Crystal	Theory	Hole barrier from ZnF2 into LaOBr [eV]
P42/mnm ZnF2(100) grown on P4/nmm LaOBr(001)	ML-r²SCAN+rVV10 with HSE06 band edges	-2.31